Machine-learning estimates, not calculations

wurtzite AlN, Cl on N's site next to Re on Al's site by ML-predicted HSE06 (remark: shallow levels aren't counted) => E(+1/0) − E_VBM 4.83 eV
HfO2 in Pca21, Hf on the O site next to an extra, interstitial O atom by surrogate HSE06 => charge-conserving binding energy for Hf_O(+2) + O_i(-2) → Hf_O–O_i(0) 2.5 eV
3C-SiC, 1NN complex of a single Ag atom replacing C with S at a site normally held by C by ML-estimated HSE06 (remark: shallow levels aren't counted) => transition level above valence band (+1/0) 1.12 eV
α-Al2O3, Y_Al-Fe_i complex by estimated HSE06 => binding energy (positive if they attract) (Y_Al(0) + Fe_i(+2) → Y_Al–Fe_i(+2)) 0.32 eV
monoclinic ZrO2, Ta on Zr's site next to W on Zr's site by surrogate HSE06 (remark: shallow levels aren't counted) => +1/0 thermodynamic level (from VBM) 4.51 eV